Machine-learning estimates, not calculations

| compound | symmetry | system | theory | remark | result |
|---|---|---|---|---|---|
| indium gallium zinc oxide | P2/m | zinc antisite on the oxygen site neighboring calcium replacing zinc, an ordered alloy | ML-estimated DFT-HSE06 | shallow levels aren't counted | double acceptor level (2-/-) above Ev 2.88 eV |
| beta-gallium sesquioxide | C2/m | hydrogen interstitial neighboring the cobalt interstitial | estimated DFT-HSE06 | shallow levels aren't counted | transition level (0/2+) above Ev 4.07 eV |
| ordered Hf0.5Zr0.5O2 | Pc | indium replacing hafnium neighboring iron replacing hafnium, an ordered alloy | surrogate DFT-HSE06 | shallow levels aren't counted | donor level (0/+) above Ev 0.68 eV |
| diamond cubic Si | Fd-3m | As on Si's site next to Pd on Si's site | ML-DFT-HSE06 | shallow levels aren't counted | donor level (0/+) above Ev 0.55 eV |
| HfO2 | Pca21 | Al on Hf's site next to interstitial Cr | ML-predicted DFT-HSE06 | shallow levels aren't counted | acceptor level (-/0) above Ev 4.24 eV |
| rutile titanium(IV) oxide | P4_2/mnm | copper interstitial neighboring arsenic replacing titanium | ML-predicted DFT-HSE06 | shallow levels aren't counted | transition level (0/2+) above Ev 2.69 eV |
| 4H-carborundum | - | selenium replacing carbon neighboring scandium replacing silicon | ML-estimated DFT-HSE06 | shallow levels aren't counted | donor level (0/+) above Ev 2.96 eV |
| corundum (aluminum(III) oxide) | - | nitrogen interstitial neighboring tin replacing aluminum | ML-predicted DFT-HSE06 | shallow levels aren't counted | donor level (0/+) above Ev 2.91 eV |
| gallium mononitride | - | lithium interstitial neighboring germanium replacing gallium | ML-DFT-HSE06 | shallow levels aren't counted | transition level (0/2+) above Ev 3.19 eV |
| zinc-blende SiGe | F-43m | vacancy of Si next to interstitial N, an ordered alloy | ML-predicted DFT-HSE06 | shallow levels aren't counted | acceptor level (-/0) above Ev 0.46 eV |
| beta-trisilicon tetranitride | P6_3/m | oxygen replacing nitrogen neighboring iodine replacing nitrogen | surrogate DFT-HSE06 | shallow levels aren't counted | transition level (+/3+) above Ev 2.5 eV |
| gallium monophosphide | - | tantalum replacing gallium neighboring selenium replacing phosphorus | ML-DFT-HSE06 | shallow levels aren't counted | triple donor level (2+/3+) above Ev 0.17 eV |
| monoclinic zirconium(IV) oxide | - | tungsten replacing zirconium neighboring manganese replacing zirconium | ML-DFT-HSE06 | shallow levels aren't counted | donor level (0/+) above Ev 2.33 eV |
| zinc monoxide | - | lithium replacing zinc neighboring arsenic replacing oxygen | estimated DFT-HSE06 | shallow levels aren't counted | double donor level (+/2+) above Ev 1.01 eV |
| tungstenite (tungsten(IV) sulfide) | P6_3/mmc | oxygen replacing sulfur neighboring calcium replacing tungsten | surrogate DFT-HSE06 | shallow levels aren't counted | acceptor level (-/0) above Ev 0.34 eV |
| α-quartz SiO2 | P3221 | Sn on Si's site next to interstitial Fe | estimated DFT-HSE06 | shallow levels aren't counted | double acceptor level (2-/-) above Ev 7.42 eV |
| magnesium monoxide | - | indium replacing magnesium neighboring boron replacing magnesium | ML-estimated DFT-HSE06 | shallow levels aren't counted | transition level (0/2+) above Ev 5.15 eV |
| aluminium nitride | - | nitrogen vacancy neighboring niobium replacing aluminum | estimated DFT-HSE06 | shallow levels aren't counted | acceptor level (-/0) above Ev 4.21 eV |
| boron nitride | F-43m | calcium replacing boron neighboring beryllium replacing boron | surrogate DFT-HSE06 | shallow levels aren't counted | donor level (0/+) above Ev 0.29 eV |
| fluorite calcium difluoride | - | vanadium interstitial neighboring hafnium replacing calcium | ML-predicted DFT-HSE06 | shallow levels aren't counted | double acceptor level (2-/-) above Ev 9.27 eV |
| gallium(III) antimonide | - | zinc replacing gallium neighboring bromine replacing antimony | surrogate DFT-HSE06 | shallow levels aren't counted | donor level (0/+) above Ev 0.65 eV |
| cubic yttrium sesquioxide | Ia-3 | niobium replacing yttrium neighboring manganese replacing yttrium | surrogate DFT-HSE06 | shallow levels aren't counted | double donor level (+/2+) above Ev 2 eV |
| cuprite (red copper oxide) | - | hydrogen interstitial neighboring sodium replacing copper | ML-estimated DFT-HSE06 | shallow levels aren't counted | donor level (0/+) above Ev 0.94 eV |
| zinc telluride | - | silicon replacing zinc neighboring scandium replacing zinc | ML-estimated DFT-HSE06 | shallow levels aren't counted | transition level (+/3+) above Ev 0.88 eV |
| bixbyite diindium trioxide | Ia-3 | lithium interstitial neighboring tungsten replacing indium | ML-predicted DFT-HSE06 | shallow levels aren't counted | transition level (3+/4+) above Ev 2.3 eV |
| hexagonal lanthanum sesquioxide | P-3m1 | strontium replacing lanthanum neighboring chlorine replacing oxygen | surrogate DFT-HSE06 | shallow levels aren't counted | triple donor level (2+/3+) above Ev 0.28 eV |